Properties predicted by machine learning (not calculations):

Ba<sub>6</sub>Y<sub>2</sub>Ni<sub>10</sub>Se (#166), (0001) facet by an ML model of the study of adsorption in HSE06 (starting from r²SCAN's structures) -> adsorption energy of Cl by HSE06 -2.4 eV
Ca<sub>2</sub>SnS<sub>4</sub> (#227), (110) facet by ML-RPBE -> adsorption energy of H by RPBE 0.0 eV
Fe<sub>3</sub>C<sub>2</sub> (#127), (111) facet by ML-BEEF-vdW, on RPBE's structures -> adsorption energy of H by BEEF-vdW -0.4 eV
AuHgAs (#74), (001) facet by ML-r2SCAN -> adsorption energy of NH3 by r2SCAN -0.5 eV
CeIn<sub>2</sub>Sb (#123), (111) facet by an ML model of the study of adsorption in HSE06 (starting from r²SCAN's structures) -> adsorption energy of OH by HSE06 -1.1 eV
CsTh2Te3 (P4/mmm), (100) surface by ML-RPBE -> adsorption energy of H by RPBE -0.5 eV
Sc<sub>2</sub>OsC<sub>2</sub> (#62), (001) facet by an ML model of the study of adsorption in HSE06 (starting from r²SCAN's structures) -> adsorption energy of O by HSE06 -1.9 eV
C2H6KO6P (P21/c), (111) surface by an ML model of the study of adsorption in HSE06+D4 (starting from r²SCAN's structures) -> adsorption energy of H by HSE06+D4 0.8 eV
MgAg<sub>6</sub>Sb (#123), (201) facet by ML-RPBE -> adsorption energy of N by RPBE 1.7 eV
Mn<sub>11</sub>Pt<sub>21</sub> (#123), (111) facet by ML-r2SCAN -> adsorption energy of H by r2SCAN -0.6 eV
Co<sub>3</sub>N (#20), (201) facet by ML-RPBE -> adsorption energy of CO by RPBE -1.6 eV
FeRhIrZn (#216), (331) facet by ML-RPBE -> adsorption energy of COOH by RPBE -0.9 eV
Au<sub>2</sub>SiTeSe<sub>2</sub> (#1), (110) facet by ML-RPBE -> adsorption energy of CO by RPBE -0.3 eV
V<sub>5</sub>RuGa<sub>2</sub> (#115), (112) facet by ML-RPBE -> adsorption energy of H by RPBE -0.9 eV
Sc2GeSb (Pm), (111) surface by ML-r2SCAN -> adsorption energy of O by r2SCAN -1.7 eV
CrMnNi<sub>2</sub> (#139), (100) facet by ML-RPBE -> adsorption energy of CO by RPBE -1.7 eV
Fe<sub>2</sub>IrGa (#216), (110) facet by an ML model of the study of adsorption in HSE06 (starting from r²SCAN's structures) -> adsorption energy of F by HSE06 -0.6 eV
AuFeGe<sub>2</sub> (#26), (110) facet by ML-RPBE -> adsorption energy of O by RPBE 0.4 eV
Sr<sub>3</sub>ReN<sub>4</sub> (#42), (110) facet by ML-RPBE -> adsorption energy of O by RPBE -1.2 eV
Ag<sub>2</sub>MgGeTe<sub>2</sub>S<sub>2</sub> (#5), (20-1) facet by ML-RPBE -> adsorption energy of CH3 by RPBE 1.1 eV
BaVWO6 (P63/mmc), (10-10) surface by an ML model of the study of adsorption in HSE06+D4 (starting from r²SCAN's structures) -> adsorption energy of NH3 by HSE06+D4 -1.0 eV
LuMnC<sub>2</sub> (#194), (0001) facet by ML-r2SCAN -> adsorption energy of Cl by r2SCAN -3.1 eV
Be<sub>4</sub>Nb<sub>8</sub>Mo<sub>3</sub>H<sub>2</sub>C<sub>2</sub> (#156), (0001) facet by ML-RPBE -> adsorption energy of H by RPBE -0.7 eV
Dy3Ir2Ge3 (Cmcm), (010) surface by ML-r2SCAN -> adsorption energy of S by r2SCAN -2.5 eV